Approximate values: calculated results with some random noise added.

Turning to Mg_Si in alpha-quartz SiO2 (remark: the host may rearrange around Mg_Si(0)), the approximate PBE0 acceptor level (0/-) above Ev amounts to 2.6 eV.
If approximate r²SCAN is used for the As_Si–V_Ge complex in zinc-blende Si0.5Ge0.5 (#216, ordered alloy) (remark: As_Si–v_Ge(0) can rearrange into a lower defect; v_Ge(-1) can rearrange into a lower defect), the resulting E_bind (> 0 is attractive) for (As_Si–V_Ge)^{0} from As_Si^{+} + V_Ge^{-} is 1.42 eV.
Approximate r²SCAN ΔG_seg (bulk → GB) for Al alloyed with Cd (T = 500 K): -0.36 eV.
The approximate r²SCAN upper-bound migration barrier for 3D percolation for interstitial Ge diffusion in α-quartz SiO2 (charge state +2) is about 0.76 eV.
[approximate HSE] The metastable acceptor level (0/-) below Ec for the Zr_Y–V_Y complex in cubic Y2O3 (#206) is about 3.7 eV.
Entry for FeB4 on BeTe(001) (remark: this method failed its lab check): approximate r2SCAN with HSE06 band edges electron barrier height = about 1.77 eV.
In approximate HSE, the E_bind (> 0 is attractive) for neutral pair from neutral constituents associated with the V_Se–H_i complex in 2H-WSe2 is about 1.78 eV.
Method: approximate r2SCAN+rVV10 with HSE06 band edges; property: valence band offset ΔEv (positive if lower in HfS2); structure: a HfS2/BiTeI heterobilayer (remark: this method failed a lab check: barrier for holes); value: 0.54 eV.
If you need the three-dimensional migration energy for interstitial H diffusion in zinc-blende GaP (charge state -1), approximate HSE gives 0.9 eV.
Turning to the Ga_Mg–N_O complex in rock-salt MgO, the approximate r²SCAN transition level (0/2-) above Ev amounts to 5.44 eV.
Note that the approximate HSE E_bind (> 0 is attractive) for (Sn_Hf–O_i)^{2+} from Sn_Hf^{0} + O_i^{2+} for the Sn_Hf–O_i complex in monoclinic HfO2 (#14) is about 0.0 eV.
For a Σ11(332) grain boundary in iridium with chlorine replacing the host atoms at the most spacious and most crowded sites, we find the approximate r2SCAN (Ansatz, on a learned potential's structure, grain ang: 15, mesh ang: 24, relaxed ang: 11) segregation energy normalized by the number of defects to be -2.85 eV.
The E_bind (> 0 is attractive) for neutral pair from neutral constituents obtained with approximate HSE for Sb on Si's site next to Sb on Si's site in diamond cubic Si (Fd-3m) is -0.3 eV.
Q: What is the approximate r²SCAN unrelaxed Wad for crystalline MoTaC2 on an amorphous ZrO2 substrate, with 7 interfacial O atoms per nm² (remark: a learned potential made the glass)? A: about 2.84 J/m^2.
With approximate HSE, the E_bind (> 0 is attractive) for neutral pair from neutral constituents for the C_i–H_i complex in cubic diamond (C) is about 3.92 eV.
Within the approximate HSE approximation, the acceptor level (0/-) above Ev for N_O in Si2N2O (#36) takes the value about 1.80 eV.
